Machine-learning estimates, not calculations

| formula | system | theory | migration barrier [eV] |
|---|---|---|---|
| corundum Al2O3 | diffusion of interstitial Ta, +1 charge state | ML-r²SCAN | 2.95 |
| TiN | P–vacancy pair moving on the Ti sublattice | surrogate r²SCAN | 3.63 |
| diamond-cubic C | Cu–vacancy pair moving on the C sublattice, neutral | surrogate HSE | 7.02 |
| ZnTe | diffusion of interstitial Si, -2 charge state | ML-estimated r²SCAN | 0.85 |